Read every value below as a machine-learned estimate of what the stated method would give, not as a calculation or measurement. Some random noise has been added.

Evaluating the interfacial work of separation (both surfaces relaxed, impurity retained by the one that binds it more strongly) for the Ni(111)/N-ended ε-TaN-type TaN(11-21) junction incorporating 4.8e14 atoms/cm² of O (remark: this method has passed no lab check, and failed one on pairs that react) with estimated r2SCAN+rVV10 gives 1.57 J/m².
If you need the segregation energy per dopant atom for a single Fe interstitial where HfSi meets Ge(110) (remark: an idealized interface), estimated r2SCAN gives -3.2 eV.
Based on estimated r2SCAN+rVV10, the impurity-modified work of separation for Cd(0001)/MnP-type NiGe(111) with O at 7.4 atoms per nm² between film and substrate (remark: this method has passed no lab check, and failed one on pairs that react) is estimated at 1.4 J/m2.
The predicted complex binding energy (sum of the two neutral formation energies minus that of the neutral pair) for an interstitial Mn atom as a nearest neighbour of an extra Mn atom between lattice sites in C, using estimated HSE06, is about 4.3 eV.
Method: estimated r2SCAN; property: relaxed separation work; structure: TiN(001) on sinoite-type Si2N2O(110) with C at a dose of 1.0e15 cm^-2 where the two meet (remark: not checked against measurements); value: about 0.0 J/m2.
